Machine-learning estimates, not calculations

Calculations on the Ti_Ga-Ga_i pair in β-Ga2O3 with ML-estimated HSE06 (remark: shallow levels aren't counted) yield a transition level above valence band (+4/+3) of 2.2 eV. With ML-predicted HSE06, we obtain for the V_Ga-Li_i pair in wurtzite GaN a binding energy, neutral complex from neutral partners of 3.62 eV. Calculations on the 1NN complex of a single Sc atom replacing Hf with the Fe interstitial in polar orthorhombic HfO2 with ML-estimated HSE06 yield a complex binding energy, Sc_Hf(-1) + Fe_i(+1) → Sc_Hf–Fe_i(0) of 0.42 eV. With ML-predicted HSE06, we obtain for the nearest-neighbour pair of S substituting for As and substitutional Si on the Al site in zinc-blende AlAs (remark: shallow levels aren't counted) a E(+1/0) − E_VBM of 1.63 eV. With ML-predicted HSE06, we obtain for the In_Si-Pd_Si complex in diamond cubic Si a complex binding energy for total charge 0 of 0.99 eV. Calculations on vacancy-mediated Hf_Ge (V_Ge partner) in charge state -1 in Ge (diamond-cubic) with estimated HSE06 yield a kinetic barrier to long-range diffusion of 1.76 eV. Calculations on Pd on the Si site next to the Si vacancy in 4H-SiC with ML-HSE06 (remark: shallow levels aren't counted) yield a transition level for -2/-3 relative to the VBM of 2.68 eV. Calculations on interstitial O and the S_O substitutional defect on neighbouring sites in monoclinic ZrO2 with estimated HSE06 yield a binding energy (Fermi level at mid-gap) of 1.28 eV. With surrogate HSE06, we obtain for the La_Ga-Na_i complex in CuAu-type InGaAs2 (an ordered alloy) an equilibrium binding energy at mid-gap of 0.14 eV. Calculations on Cr atom at an interstitial site [+1] in fluorite CaF2 with estimated r2SCAN yield an energy barrier for diffusion (excluding formation) of 1.72 eV. With surrogate HSE06, we obtain for the Sr_Ga substitutional defect with Cu substituting for Ga as its nearest neighbour in zinc-blende GaAs (F-43m) (remark: shallow levels aren't counted) a thermodynamic charge transition level (0/-1) from the valence band of 0.26 eV. Calculations on interstitial Mo diffusion in Si2N2O (Cmc21) (orthorhombic, charge +1) with surrogate r2SCAN yield an energy barrier for diffusion (excluding formation) of 0.53 eV. With ML-HSE06, we obtain for the Sr_Si substitutional defect adjacent to the As_Si substitutional defect in low quartz (SiO2) a E_B (neutral) of 3.89 eV. With surrogate HSE06, we obtain for the As-on-O substitution next to a single In vacancy in crystalline InGaZnO4, with Ga and Zn ordered in rows (remark: shallow levels aren't counted) a +2/+1 level relative to the VBM of 1.87 eV. Calculations on a pair made of a substitutional As dopant and a substitutional vanadium dopant in cubic diamond (C) with ML-predicted HSE06 yield a binding energy (positive if they attract) (between neutral defects) of 2.47 eV. Calculations on Zr occupying one Al site immediately neighbouring B at a site normally held by Al in α-Al2O3 (R-3c) with ML-estimated HSE06 yield a binding energy (attraction positive) for B_Al(0) + Zr_Al(+1) → B_Al–Zr_Al(+1) of 0.5 eV. Calculations on As on Sn's site next to Ga on Sn's site in rutile SnO2 with ML-predicted HSE06 yield a binding energy, neutral complex from neutral partners of 2.68 eV. With ML-HSE06, we obtain for C at a site normally held by W and a single Mo atom replacing W side by side in bulk 2H-WSe2 a stabilization energy of the pair in C_W(-1) + Mo_W(0) → C_W–Mo_W(-1) of -0.01 eV. Calculations on silver on the hafnium site paired with substitutional aluminum on the silicon sublattice in HfSiO4 (I41/amd) with ML-estimated HSE06 yield a fixed-charge binding energy for Ag_Hf(+1) + Al_Si(0) → Ag_Hf–Al_Si(+1) of 0.53 eV. Calculations on Sc substituting for Ge beside a S atom occupying an O site in rutile GeO2 (P42/mnm) with estimated HSE06 yield a Fermi-level-dependent binding energy at the conduction band's bottom of -0.04 eV. Calculations on I at a site normally held by P immediately neighbouring the Ga monovacancy in zinc-blende GaP with ML-HSE06 (remark: shallow levels aren't counted) yield a +1/0 level below the conduction band minimum of 1.98 eV. Calculations on the Cd-on-Si substitution immediately neighbouring substitutional Hf on the Si site in β-Si3N4 with ML-estimated HSE06 (remark: shallow levels aren't counted) yield a transition level above valence band (0/-1) of 0.94 eV. Calculations on As on the B site paired with Li in place of one B atom in cubic BAs (F-43m) with ML-predicted HSE06 yield a binding energy (positive if they attract) (Fermi level at the valence band's top) of 0.84 eV. Calculations on interstitial Ag diffusion in SnO (P4/nmm) (tetragonal, charge +2) with estimated HSE06 yield a migration enthalpy of 0.54 eV.